Formula & Theory & Remark & Density ρ [g/cc] \\
\hline
amorphous Si$_{0.83}$B$_{0.11}$Ge$_{0.06}$O$_{1.945}$ & ML-r²SCAN+rVV10 & a learned potential made the glass & 2.26 \\
amorphous B$_{14}$Ti$_{60}$W$_{26}$ & ML-r²SCAN & a learned potential made the glass & 8.47 \\
amorphous SiZrO$_x$N$_y$ (Si:Zr = 95:5, O:N = 50:50) & ML-r²SCAN+rVV10 & a learned potential made the glass & 2.89 \\
amorphous Ge$_{0.51}$Al$_{0.41}$B$_{0.08}$O$_{1.755}$ & ML-r²SCAN+rVV10 & a learned potential made the glass & 3.63 \\
amorphous Ge$_{27}$Ni$_{40}$Sb$_{15}$Te$_{18}$ & ML-r²SCAN+rVV10 & a learned potential made the glass & 6.76 \\
amorphous B$_{0.81}$La$_{0.19}$O$_{1.5}$ & ML-r²SCAN+rVV10 & a learned potential made the glass & 3.27 \\
amorphous Ga$_{51}$Ge$_{12}$Sb$_{37}$ & ML-r²SCAN+rVV10 & a learned potential made the glass & 5.73 \\
amorphous ZrTiO$_x$N$_y$ (Zr:Ti = 52:48, O:N = 94:6) & ML-r²SCAN+rVV10 & a learned potential made the glass & 4.83 \\
amorphous Ti$_{0.46}$Nb$_{0.33}$Mg$_{0.21}$O$_{1.955}$ & ML-r²SCAN+rVV10 & a learned potential made the glass & 4.16 \\
amorphous Ni58W42 oxide & ML-r²SCAN+rVV10 & a learned potential made the glass & 5.97 \\
amorphous Sb13Te87 & ML-r²SCAN+rVV10 & a learned potential made the glass & 5.85 \\
amorphous Hf$_{0.64}$Si$_{0.23}$Al$_{0.13}$O$_{1.935}$ & ML-r²SCAN+rVV10 & a learned potential made the glass & 7.09 \\